Learned estimates of DFT results for known or invented materials (not first-principles results).

Calculations on Sr8Nb16Zn3Rh4Au9 (space group C2/m) with ML-r2SCAN yield a predicted bandgap energy of 0.00 eV.